Surrogate-model predictions

| Formula | Functional | Remark | Work of separation [J/m²] |
|---|---|---|---|
| orthorhombic Zr2Se(100)/monoclinic Hf2Te(001) junction | surrogate r2SCAN+rVV10 | - | 1.24 |
| Fm-3m LaSe(100) on I4/mcm Ni2B(101) | surrogate r2SCAN+rVV10 | - | 2.28 |
| hexagonal Ru7B3(10-10)/cubic TiW(100) [bcc (100)] junction | surrogate r2SCAN+rVV10 | - | 5.48 |
| P63/mmc Ti2AlC(0001) on Cmcm InBr(110) | surrogate r2SCAN+rVV10 | this method failed a lab check: work of separation | 2.39 |